The following values are all machine-learning estimates of the named functional's results, rather than calculations or measurements. Some random noise has been added.

The short answer is that the estimated r2SCAN relaxed work of separation for Cu(111) on Ta-ended Ta2N(0001) (ε-Fe2N structure) with F at an areal density of 2.8 nm^-2 trapped beneath the film (remark: not checked against measurements) is 2.3 J/m2.
Estimated r2SCAN+rVV10 puts the relaxed separation work (lower of the values for leaving the impurity on the film or on the substrate) for an interface holding Al impurities at 1.1e15 cm⁻² between TiAl(101) and Hf-ended SrHfO3(010) (orthorhombic perovskite structure) (remark: this method failed a lab check: a work of adhesion's change between two substrates) at 1.0 J/m2.
Q: What is the estimated r2SCAN+rVV10 work of adhesion (energy per area to part the interface into relaxed surfaces, leaving the impurity where the energy is lower) for Ir(111) on orthorhombic perovskite-type CaSnO3(001) with S at 2.2 atoms per nm² between them (remark: this method failed a lab check: a work of adhesion's change between two substrates)? A: about 1.04 J/m².
Result for Sb(0001) bonded to LaGaO3(120) (orthorhombic perovskite structure) with F at 6.1 atoms per nm² in between (remark: not checked against measurements), estimated r2SCAN level, interfacial work of separation (both surfaces relaxed, impurity retained by the one that binds it more strongly): 0.8 J/m².
The estimated r2SCAN work of separation for Tl(0001) on MoB2(01-12) (rhombohedral MoB2 structure) with 1.3e15 atoms/cm² of N trapped beneath the film (remark: not checked against measurements) is about 0.73 J/m².
In the estimated r2SCAN description of Rh(001) on baddeleyite-type HfO2(-111) with O at 0.42 monolayer coverage between them (remark: not checked against measurements), the relaxed film-substrate work of separation is 0.93 J/m².
Turning to a layer of Ru(0001) on a substrate of rutile-type TiO2(110) with F at an areal density of 13.1 nm^-2 sandwiched between them (remark: not checked against measurements), the estimated r2SCAN relaxed adhesion energy (work per area to split the interface, minimized over which surface keeps the impurity) amounts to 0.00 J/m2.
The estimated r2SCAN+rVV10 data give the relaxed separation work for CaF2(111) (fluorite structure) covered first with a sheet density of 8.9e14 Cl atoms per cm² and then with TiAl(101) (remark: this method failed a lab check: a work of adhesion's change between two substrates) as about 0.4 J/m2.
The estimated r2SCAN+rVV10 relaxed separation work (lower of the values for leaving the impurity on the film or on the substrate) for TiO2-ended cubic perovskite-type BaTiO3(001) covered first with 13.7 atoms of F per square nanometre and then with Nb(110) (remark: this method failed a lab check: a work of adhesion's change between two substrates) is 1.0 J/m².
For the Pd(001)/B-ended Mo2B(001) (CuAl2 structure) junction incorporating Cl at a coverage of 1/4 ML (remark: this method has passed no lab check, and failed one on pairs that react), we find the estimated r2SCAN+rVV10 relaxed work of adhesion to be 2.33 J/m2.
With exchange and correlation described by estimated r2SCAN, the relaxed film-substrate work of separation for Bi(0001) on W-ended WC(0001) (tungsten carbide structure) with 0.43 ML of S trapped beneath the film (remark: not checked against measurements) is 0.99 J/m2.
